{"formula": "orthorhombic ZrTiMn", "sg": "Imma, orthorhombic", "xc": "ML-DFT (PBEsol)", "modulus of rigidity [GPa]": 43.6}
{"formula": "RuO₂(101)/Bi(0001) interface", "xc": "ML-r2SCAN+rVV10", "remark": "this method failed a lab check", "W_sep [J m⁻²]": 0.76}